Surrogate-model predictions

| crystal | functional | work of separation [J/m²] |
|---|---|---|
| ThRh$_{3}$(110) on a Fe$_{3}$Al(110) substrate | estimated r²SCAN+rVV10 | 5.04 |